Estimates for ideal, clean interfaces

compound	method	remark	work of separation W_sep [J/m^2]
pyrite-type RuTe2(110) on tetragonal ZnF2(100)	ML-r²SCAN+rVV10	-	0.56
rhombohedral LiCoO2(10-14) on tetragonal PrOI(001)	ML-r²SCAN+rVV10	-	0.34
cubic MgAg(100) on cubic PbSe(100)	ML-r²SCAN+rVV10	this method failed a lab check: work of separation	0.99
antiperovskite K3AuO(110) on chalcopyrite CuAlTe2(110)	ML-r²SCAN+rVV10	-	0.76
Pm-3m SmRh(110) on F-43m BAs(110)	ML-r²SCAN+rVV10	this method failed a lab check: work of separation	2.54
tetragonal Ni3P(100) on cubic NaBr(110)	ML-r²SCAN+rVV10	this method failed a lab check: work of separation	0.64
tetragonal AgLaOS(001) on orthorhombic BaPbO3(100)	ML-r²SCAN+rVV10	-	1.03
Fm-3m PbF2(111) on F-43m BeTe(110)	ML-r²SCAN+rVV10	-	0.78
Fm-3m LaH2(111) on P63/mmc Co(0001)	ML-r²SCAN+rVV10	-	2.45
FeB-type ZrGe(001) on bcc Ta(110)	ML-r²SCAN+rVV10	-	3.72
Im-3m Cr(110) on Fd-3m MgAl2O4(110)	ML-r²SCAN+rVV10	this method failed a lab check: work of separation	1.85
Pnma Ni2Ge(100) on P63/mmc Re(0001)	ML-r²SCAN+rVV10	-	3.79
CsCl-type YbPd(111) on tetragonal PbTiO3(100)	ML-r²SCAN+rVV10	this method failed a lab check: work of separation	2
hexagonal TaS2(0001) on hexagonal C(0001)	ML-r²SCAN+rVV10	-	0.39
I4/mcm V5Si3(101) on Pnma YFeO3(110)	ML-r²SCAN+rVV10	this method failed a lab check: work of separation	2.87
cubic PbS(100) on defect chalcopyrite ZnIn2Te4(001)	ML-r²SCAN+rVV10	-	0.62
CuAu(101) deposited on AlN(10−10) (wurtzite type)	ML-r²SCAN+rVV10	this method failed its lab check	1.93
Fm-3m TaN(100) on P-3m1 Ni2In3(01-11)	ML-r²SCAN+rVV10	-	1.74
cubic YH2(110) on cubic BaZrO3(110)	ML-r²SCAN+rVV10	this method failed a lab check: work of separation	1.36
cubic SrMg(100) on trigonal SrMg2Bi2(0001)	ML-r²SCAN+rVV10	this method failed a lab check: work of separation	1.09
Pm-3m Ba3SnO(110) on P63/mmc Ti2InN(0001)	ML-r²SCAN+rVV10	-	1.13
Fd-3m ZrMo2(111) on Pm-3m HoTl(110)	ML-r²SCAN+rVV10	-	3.33
α-MoB(001) on cubic C(111)	ML-r²SCAN+rVV10	this method failed a lab check: work of separation	5.29
P63/mmc InGaO3(0001) on Fd-3m C(111)	ML-r²SCAN+rVV10	-	2.9